Estimates, from a fitted model

# ML-estimated band gap [eV]; ML-estimated Debye temperature [K]; ML-estimated bulk modulus [GPa]; ML-estimated dielectric constant
Ga0.2CuTe2As0.8 | 0.59, 199, 42.5, 20.4
Zn1.1Ga1.8Ge0.09Si0.01O4 | 4.54, 520, 178, 9.9
AgAl0.22Ga0.78O2 (Pna2_1) | 2.31, 287, 107, 9.7
Ta2.97As0.03O8 | 4.12, 387, 181, 42.7
Mo2Sm2O9 | 3.45, 366, 110, 14.4
ZnS0.9Se0.1 | 3.36, 334, 76, 8.6
PbK2I6 | 1.85, 102, 12.0, 11.0
Ca0.15Bi0.85O | 1.39, 209, 59, 29.4
Mo2InTaO8 | 1.18, 482, 186, 25.7
Be2NaK3F8 | 10.33, 359, 34.4, 6.2
SrAl1.94Ga0.06O4 | 6.60, 495, 92, 9.4
IrSnCuSe4 | 0.65, 218, 71, 15.8
SnCs2Br3Cl3 | 3.52, 121, 10.5, 6.7
Ag2Al2SeO3 | 2.33, 309, 96, 11.4
CdSi | 0.70, 266, 65, 23.5
RbHgB3O6 | 3.54, 247, 31.9, 6.1
Tl1.96K0.04Ag3P3O12 | 2.68, 277, 81, 10.9
Rb2SnI5Br | 1.41, 105, 11.2, 9.1
Sn3AsSe4Br | 1.42, 172, 25.6, 33.8
CaSrSiS4 | 3.91, 309, 43.2, 10.5
Rb3.6K0.4Ru2OCl10 | 1.18, 163, 15.8, 8.5
Sr0.95Ca0.05Ru2O6 (P-31m) | 0.39, 342, 91, 16.8
SiC0.96N0.04 (R3m) | 2.54, 1051, 208, 10.2
Cu1.001Ga4.386Se7.924S0.689 (P-42m) | 1.65, 248, 46.5, 10.5
HfGeRu2 | 0.25, 406, 238, 40.9
Rb0.8K0.2F | 9.94, 241, 28.8, 6.3
Ga3Na3Si7Se20 | 2.85, 212, 28.4, 9.2
K2TiSeO6 | 3.07, 458, 71, 17.8
Sn3Zn5Sc4Li6Se20 | 1.61, 241, 41.4, 13.3
Sc2Ir3Se9 | 0.80, 231, 76, 15.7
KHoSiS4 | 3.55, 244, 29.1, 10.2
BeAg2SiSe4 | 2.77, 222, 62, 8.8